Surrogate-model predictions

## tetragonal FePd(101)/anti-ThCr2Si2-type Gd2BiO2(001)
estimated r²SCAN+rVV10 results
work of separation: 2.94 J/m²